ML-DFT (r2SCAN) gives a neutral O vacancy in Nd2O2(O2) (C2/m) (O-rich) a formation energy of 1.50 eV. ML-DFT (r2SCAN) gives a neutral Y vacancy in LaY3S6 (P21/m, No. 11) (under yttrium-rich conditions) a formation energy of 8.83 eV. ML-DFT (r2SCAN) predicts that a neutral Cr vacancy in TiCrAl6 (P4/mmm, No. 123) (under chromium-rich conditions) has a formation energy of 1.25 eV. ML-DFT (r2SCAN) predicts that a neutral Zn vacancy in Sr2YZn (P4/mmm) (Zn-rich) has a formation energy of 0.86 eV. ML-r2SCAN+rVV10 predicts that a neutral Te vacancy in Mn3Te4 (C2/m, No. 12) (under tellurium-rich conditions) has a formation energy of 1.54 eV. ML-DFT (r2SCAN) gives a neutral Y vacancy in Y2RuIrZn (Imm2, No. 44) (under yttrium-rich conditions) a formation energy of 3.53 eV. ML-DFT (r2SCAN) predicts that a neutral La vacancy in La3WO6(BO3) (P63, No. 173) (under lanthanum-rich conditions) has a formation energy of 13.46 eV. ML-DFT (r2SCAN) predicts that a neutral Zr vacancy in YZr2Pt2CuSb4 (Cc) (Zr-rich) has a formation energy of 3.60 eV. ML-r2SCAN+rVV10 gives a neutral Te vacancy in GeSnTe3 (P-31m, No. 162) (under tellurium-rich conditions) a formation energy of 1.00 eV. ML-DFT (r2SCAN) predicts that a neutral Ca vacancy in Cs8SrCa8Zn2Bi10 (R-3, No. 148) (under calcium-rich conditions) has a formation energy of 2.80 eV. ML-DFT (r2SCAN) predicts that a neutral O vacancy in SnV2O7 (P21/c, No. 14) (under oxygen-rich conditions) has a formation energy of 3.75 eV. ML-DFT (r2SCAN) gives a neutral Ti vacancy in Sr8Ti6O19 (P21/m, No. 11) (under titanium-rich conditions) a formation energy of 2.61 eV. ML-DFT (r2SCAN) gives a neutral Pa vacancy in K2PaF6 (P42/mnm, No. 136) (under protactinium-rich conditions) a formation energy of 6.48 eV. ML-r2SCAN+rVV10 gives a neutral Bi vacancy in BaPt2Bi2 (P21/m, No. 11) (under bismuth-rich conditions) a formation energy of 1.42 eV. ML-r2SCAN+rVV10 predicts that a neutral Sc vacancy in InScSe3 (Pnma, No. 62) (under scandium-rich conditions) has a formation energy of 7.48 eV. ML-r2SCAN+rVV10 gives a neutral N vacancy in C14H10CuN6O4 (Cc, No. 9) (under nitrogen-rich conditions) a formation energy of 0.81 eV. ML-r2SCANh gives a neutral N vacancy in zinc titanium nitride (I-42d, No. 122) (under nitrogen-rich conditions) a formation energy of 3.69 eV. ML-DFT (r2SCAN) gives a neutral Rh vacancy in Sc5Rh2In4 (Pbam) (Rh-rich) a formation energy of 2.20 eV. ML-DFT (r2SCAN) gives a neutral N vacancy in NaZnAl2N3 (Pbca, No. 61) (under nitrogen-rich conditions) a formation energy of 4.17 eV. ML-DFT (r2SCAN) predicts that a neutral Ga vacancy in YGa2Au20 (Fd-3m) (Ga-rich) has a formation energy of 0.53 eV. ML-DFT (r2SCAN) predicts that a neutral Ga vacancy in Ga7AlSe12 (P-1, No. 2) (under gallium-rich conditions) has a formation energy of 2.92 eV. ML-DFT (r2SCAN) predicts that a neutral Ge vacancy in RbGe3SbO9 (P-6c2, No. 188) (under germanium-rich conditions) has a formation energy of 9.60 eV. ML-DFT (r2SCAN) gives a neutral Co vacancy in CoRh2S4 (Fd-3m, No. 227) (under cobalt-rich conditions) a formation energy of 1.93 eV. ML-DFT (r2SCAN) gives a neutral Mo vacancy in PtMo2N3 (P-6m2, No. 187) (under molybdenum-rich conditions) a formation energy of 4.17 eV.